# Surrogate-model predictions for materials that may not exist (not calculations)

orthorhombic In$_4$PBi (Pmmn)
functional: ML-r²SCAN
lowest plasmon: 12.3 eV

tetragonal Y$_2$Mn$_4$Ga$_3$Si (P-4m2)
functional: ML-r²SCAN
lowest plasmon: 14.8 eV

orthorhombic Ba$_3$Sr$_3$Si$_4$Ir$_4$ (Cmcm)
functional: ML-r²SCAN
lowest plasmon: 11.3 eV

hexagonal Ca$_2$Rh$_9$Be$_6$ (P6/mmm)
functional: ML-r²SCAN
lowest plasmon: 12.1 eV

monoclinic La$_5$Te$_2$Ge$_5$ (C2/m)
functional: ML-r²SCAN
lowest plasmon: 13.2 eV

cubic AgCdSb (F-43m)
functional: ML-r²SCAN
lowest plasmon: 11.2 eV

triclinic BaLa$_4$Nb$_2$Ga$_6$Si$_4$ (P1)
functional: ML-r²SCAN
lowest plasmon: 13.7 eV

orthorhombic Mn$_2$ZnFeGe$_8$ (Imma)
functional: ML-r²SCAN
lowest plasmon: 17.3 eV

monoclinic AuGaP (C2/m)
functional: ML-r²SCAN
lowest plasmon: 14.9 eV

rhombohedral Ba$_2$Mg$_6$ZnGa (R-3m)
functional: ML-r²SCAN
lowest plasmon: 9.7 eV

tetragonal Ca$_2$AlZn$_3$ (P4/mmm)
functional: ML-r²SCAN
lowest plasmon: 12.0 eV

rhombohedral LaZr$_6$Zn$_4$ (R-3m)
functional: ML-r²SCAN
lowest plasmon: 14.3 eV

LaCo2Zn (R-3m)
functional: ML-r²SCAN
lowest plasmon: 11.8 eV

La8RhZn2 (C2/m)
functional: ML-r²SCAN
lowest plasmon: 10.8 eV

tetragonal Ba$_6$Ga$_2$Si$_7$Ag$_{21}$ (P-4m2)
functional: ML-r²SCAN
lowest plasmon: 10.3 eV

Ho4TaIr5 (Pn-3m)
functional: ML-r²SCAN
lowest plasmon: 13.6 eV